# Learned estimates of DFT results for materials that may not exist

formula  symmetry  case  theory  remark  result
Ce2HfTc9O24  C2  (111) surface  ML-r2SCAN  -  VBM depth below vacuum 5.07 eV
Bi3As3P2S12  P-1  F dopant on a S site (FS), defect formation energy minimized over growth conditions  ML-r2SCAN+rVV10 with HSE06 band edges  further charges may be stable  formation energy ΔE_f with the Fermi level at the center of the bandgap 0.48 eV
amorphous Co0.67Y0.12P0.21  -  -  ML-r2SCAN  a learned potential made the glass; the modulus is about 15% above a fully relaxed glass's  Young's modulus 136 GPa
Ga2SrTe2S2  Cc  for T = 300 K  ML-r2SCAN+rVV10  -  isotopically pure κ_ph 0.95 W/m-K
cubic BaTe (100) on monoclinic Gd3BiO3 (100)  -  -  ML-r2SCAN+rVV10  this method failed a lab check  work of separation 0.74 J/m2
amorphous Si0.72B0.12Ba0.11Te0.05O1.83  -  -  ML-r2SCAN+rVV10  a learned potential made the glass  mass density (ρ) 2.82 g/cm^3
Sn2Ni4In4La3  P4/mbm  -  ML-r2SCAN  -  shear modulus G 37.4 GPa
ordered AgBr0.125Cl0.875  P-3m1  -  ML-r2SCAN+rVV10  -  electron effective mass m* 0.29 mₑ
NpB4  Pnma  (100) slab  an ML model of the study of adsorption in HSE06 (starting from r2SCAN's structures)  -  adsorption energy E_ads of S at the HSE06 level -2.82 eV
Ba3Co2N4  P212121  -  ML-r2SCAN  without LO-TO splitting  ω_max(Γ) 720 cm^-1
Sr4SbAsSe  Cmcm  -  ML-r2SCAN+rVV10  -  electron effective mass m* 0.32 mₑ
ordered Y5GaTe0.5S3.5  Pm  (101) slab  ML-r2SCAN  -  surface energy 0.78 J/m2
tetragonal CaHBr (001)/cubic Cu3NbS4 (110) heterojunction  -  -  ML-r2SCAN+rVV10 with HSE06 band edges  -  hole barrier from CaHBr into Cu3NbS4 -2.11 eV
amorphous Ge0.44Si0.56  -  -  ML-r2SCAN+D3  a learned potential made the glass  energy of formation (E_form) -0.38 eV atom⁻¹
amorphous SiO2/HfO2 with a mixed-oxide dipole layer (50% Ce, 50% Yb, 3.6×10¹⁴ cations/cm²)  -  -  ML-r2SCAN  a learned potential made the glass; this method failed a lab check; the HfO2 is largely crystalline  ΔV_th -0.345 V
Si1−xGex (x = 0.03125)/Ge, strained to Ge (110)  -  -  ML-HSE06 + SOC  this method failed a lab check  electron barrier from Si0.96875Ge0.03125 into Ge 0.45 eV
Ge4Se2SO  Pmmm  -  ML-r2SCAN+rVV10  -  shear modulus G 29.7 GPa
UNa3Te4  P2/c  -  ML-r2SCAN+rVV10  -  shear modulus G 13.1 GPa
P  P-1  Si on a lattice site (SiP)  ML-r2SCAN+rVV10 with HSE06 band edges  further charges may be stable  trap level E_t − E_v (0/−) 1.23 eV
ZnCaOTe  P63mc  (0001) slab  ML-r2SCAN  -  VBM depth below vacuum 5.03 eV
In3PtNiCoZr3  P-6  -  ML-r2SCAN  -  ΔE_f -0.61 eV atom⁻¹
amorphous Ir53Zr47 oxynitride with 24% N  -  -  ML-r2SCAN with HSE06's shift  a learned potential made the glass; this method failed a lab check  predicted Tauc-plot optical bandgap 3.18 eV
Ca2Cu5B3C12N14  Pnma  -  ML-r2SCAN  -  electron effective mass m* 1.75 mₑ
IrRbK2O6  Fm-3m  -  ML-HSE06  -  predicted E_g 1.51 eV